Machine-learning estimates, not calculations

ML-r2SCAN run on ZrN (Fm-3m), vacancy-mediated Mg_Zr (V_Zr partner), rock-salt finished: long-range migration barrier = 3.59 eV
ML-estimated r2SCAN run on In2O3 (Ia-3), Ru in interstitial configuration, q = 0, bixbyite finished: diffusion barrier = 1.58 eV